Estimates, from a fitted model

For each compound: ML-estimated enthalpy of formation [eV/atom]; ML-estimated Debye characteristic temperature [kelvin]; ML-estimated incompressibility [GPa]
NiAu₃ 0.04 196 171
Nd₀.₇Y₀.₃ -0.05 175 35.0
Fe₀.₂₀₄₆Si₀.₈₁₈₄Sb -0.03 298 70
ZrGe -0.9 416 130
Nd₂MoO₆ -3.1 367 108
B3Ir -0.14 489 275
In0.84Te0.8Au0.2 -0.33 157 32.3
Tl(AgSn)₂ 0.00 145 56
La₆Sc₄Si₂S₁₁ -2.1 329 76
Ho₅Bi₃ -0.9 189 63
MnSr 0.07 179 23.6
Zn₃Co₃As₅ -0.28 341 106
P2F6 -2.4 160 5.1
RbCu₂Se₂ -0.62 192 36.6
SrGePbO₄ -2.2 299 65
MnSiNi₂ -0.44 351 168
Br₂O₅ 0.03 222 17.1
Fe₃AsO₇ -1.6 498 143
NbAl₁.₂₈Au₀.₇₂ -0.46 338 168
IF -0.9 138 11.7
Nb₂Ni₅H₄Br₂O₁₁ -1.6 360 66
Gd₂SnO₂ -2.8 255 68
V₀.₉₉Pd₀.₀₁As₂.₉₂ -0.30 383 105
BiO₃ -0.72 313 89
Sc₅Pd₈ -0.9 286 133
MnW₂ 0.07 356 284
CaEu₃Br₃F₅ -3.5 239 49.6
Sn3Ta -0.10 216 89
LaO -3.1 357 129
Mn₂.₈₅Mg₀.₁₅N₁.₉₅ -0.46 526 139
ZrFe -0.19 391 137
CsFeO₂ -1.8 283 59